Estimates, from a fitted model

For each compound: ML-estimated formation enthalpy [eV/at.]; ML-estimated Knoop hardness [HV]
MgZnSe2 | -1.17 153
GdIr | -0.70 372
V$_{2}$NiMo$_{2}$O$_{10}$ | -2.12 786
Hg$_{5}$Pb$_{3}$ | -0.02 48.0
Hf$_{6}$P$_{5}$ | -1.34 1012
Cd12Ga2Ge3Se21 | -0.61 203
Cd$_{2}$InI$_{7}$ | -0.65 71
CuGa$_{2}$O$_{4}$ (copper(II) gallate) | -1.85 1044